formula  theory  remark  n-type barrier height [eV]
CaSb2O6(10-12) covered by YH2(111)  ML-r2SCAN+rVV10 with HSE06 band edges  this method failed a lab check  0.23
GeS(100) covered by TiN(100), coincidence cell 2  ML-r2SCAN+rVV10 with HSE06 band edges  this method failed a lab check  0.17
LaOS(111) covered by V2AlC(0001)  ML-r2SCAN+rVV10 with HSE06 band edges  this method failed a lab check  1.67
P63/mmc V2AlC(0001) on P63/mmc MoS2(0001)  ML-r2SCAN+rVV10 with HSE06 band edges  this method failed a lab check  0.65
AlN(0001)A covered by TiGe2(001)  ML-r2SCAN+rVV10 with HSE06 band edges  this method failed a lab check  2.75
Ta2O5(110) covered by Ho(10-10)  ML-r2SCAN+rVV10 with HSE06 band edges  this method failed a lab check; 4f levels left out  0.37
Hf2N2S(0001) covered by hexagonal C(0001)  ML-r2SCAN+rVV10 with HSE06 band edges  this method failed a lab check  0.26
InP(110) covered by DyH2(110)  ML-r2SCAN+rVV10 with HSE06 band edges  this method failed a lab check; 4f levels left out  0.21
PbS(111) covered by VN(100), coincidence cell 2  ML-r2SCAN+rVV10 with HSE06 band edges  this method failed a lab check  -0.03
Gd2O3(110) covered by Ti2AlN(0001)  ML-r2SCAN+rVV10 with HSE06 band edges  this method failed a lab check; 4f levels left out  1.01
CdGeAs2(101) covered by Ti(0001)  ML-r2SCAN+rVV10 with HSE06 band edges  this method failed a lab check  0.20
SrIn2P2(0001) covered by Pb(111), coincidence cell 2  ML-r2SCAN+rVV10 with HSE06 band edges  this method failed a lab check  0.95